## HfRh/β-Ga2O3 (100) Schottky junction
ML-r²SCAN with HSE06 band edges results
remark: this method failed a lab check
electron barrier: 0.14 eV

## amorphous Sb66Ba34
ML-r²SCAN with HSE06's shift results
remark: a learned potential made the glass; this method failed a lab check
predicted Tauc gap: 1.13 eV

## non-crystalline (TeO2)0.626(TiO2)0.215(GeO2)0.133(Al2O3)0.026
ML-r²SCAN+rVV10 results
remark: a learned potential made the glass
density: 4.97 g/cm³

## cubic ordered Ga0.875Al0.125As (F-43m, cubic), Mg(Al) defect
ML-r²SCAN with HSE06 band edges results
remark: further charges may be stable
transition level above valence band (0/-1): 0.03 eV

## Zn2PaBr8 (C2/m)
ML-r²SCAN+rVV10 results
shear modulus: 6.4 GPa

## orthorhombic BaCo2Si (001) (Pmmn, orthorhombic)
ML-RPBE results
adsorption energy of CO by RPBE: -1.00 eV

## Zn(0001) on Nb2C(0001) (anti-CdI2 structure)
ML-r²SCAN+rVV10 results
remark: this method failed a lab check
work of separation: 3.44 J/m²

## tetragonal IrAg2Au3 (P4/mmm, tetragonal)
ML-r²SCAN results
energy of formation: 0.09 eV per atom

## Mo (111)–single-layer InSe interface
ML-r²SCAN+rVV10 with HSE06 band edges results
remark: this method failed a lab check
electron barrier: 1.00 eV

## non-crystalline (SiO2)0.6(ZrO2)0.4
ML-r²SCAN results
remark: a learned potential made the glass
static dielectric constant: 8.5

## orthorhombic Mg3NbRh4 (Pmmm, orthorhombic)
ML-r²SCAN results
plasma frequency: 3.63 eV

## rhombohedral BaCa2CdO6 (R32, rhombohedral), temperature: 300 K
ML-r²SCAN+U results
isotopically pure lattice thermal conductivity: 2.66 W/(m K)

## amorphous Si60Ti15Al13B12 oxide
ML-r²SCAN+rVV10 results
remark: a learned potential made the glass
density: 2.40 g/cm³

## La4Ni5Ir2 (P2/m)
ML-r²SCAN results
resistivity at 300 K: 66 μΩ cm

## F-43m ScNiBi(110) on P-3m1 Pr2O2Se(01-11)
ML-r²SCAN+rVV10 results
remark: this method failed a lab check
work of separation: 0.99 J/m²

## rhombohedral Ca3Co2O6 (01-12) (R-3c, rhombohedral)
an ML model of the study of adsorption in HSE06+D4 (starting from r²SCAN's structures) results
adsorption energy of H by HSE06+D4: -1.84 eV

## rhombohedral PrGa3(BO3)4 (R32, rhombohedral), neutral V(O) defect, in the oxygen-rich limit
ML-r²SCAN+rVV10 results
defect formation energy: 5.96 eV

## Ge0.34375Si0.65625/Ge0.21875Si0.78125 heterojunction on GaAs(001)
ML-HSE06 + SOC results
remark: this method failed a lab check
electron barrier from the first layer into the second: -0.11 eV

## non-crystalline Si38C54O8 (at.%, 2.699 g/cc)
ML-r²SCAN+rVV10 results
remark: a learned potential made the glass
formation energy: 0.01 eV/atom

## rhombohedral Hf3Al4C6 (R-3m, rhombohedral)
ML-r²SCAN results
shear modulus: 152 GPa

## Ti2GaC (10-10) (P63/mmc)/GeSe (100) (Pnma) junction
ML-r²SCAN+rVV10 results
remark: this method failed a lab check
work of separation: 1.09 J/m²

## K2AlPdSeIF6 (P-1)
ML-r²SCAN+rVV10 results
mean electron mass: 1.57 electron masses

## non-crystalline (HfO2)0.71(La2O3)0.232(Sc2O3)0.058
ML-r²SCAN+rVV10 results
remark: a learned potential made the glass
formation energy: -3.77 eV/atom

## Cs3MnF6 (I4/mmm)
ML-r²SCAN+U results
bulk modulus: 29.4 GPa